Surrogate-model predictions

With ML-estimated r2SCAN, we obtain for Pt on interstitial sites with charge +4 in SnO2 [P42/mnm] (rutile) a diffusion barrier of 1.46 eV.
Calculations on Ru interstitial, q = +3 in HfO2 [P21/c] (monoclinic) with ML-estimated HSE06 yield a diffusion barrier of 3.53 eV.
With ML-estimated DFT-r2SCAN, we obtain for diffusion of N-site vanadium via N vacancies in rock-salt ZrN [Fm-3m] a migration barrier of 3.83 eV.
Calculations on the +2 state of diffusing Be interstitials in GeO2 [P42/mnm] (rutile) with ML-r2SCAN yield a kinetic barrier to long-range diffusion of 0.71 eV.
With ML-estimated HSE06, we obtain for diffusing Mn interstitials [0] in ZnSe [F-43m] (zinc-blende) a long-range migration barrier of 0.49 eV.
With estimated r2SCAN, we obtain for migration of interstitial silver in HfSiO4 [I41/amd] (zircon-type, charge +2) an activation energy for migration of 0.25 eV.
Calculations on interstitial Sb atoms with charge +3 in Al2O3 [C2/m] (θ-phase) with ML-HSE06 yield a migration enthalpy of 1.39 eV.
Calculations on diffusing Ge interstitials in charge state +2 in WS2 (bulk 2H) with estimated r2SCAN yield an activation energy for migration of 1.31 eV.